Output of a DFT surrogate for materials that may not exist (not first-principles results).

With ML-RPBE, we obtain for the (001) surface of YTeSb in I4/mmm an E_ads(H) from RPBE of 0.65 eV.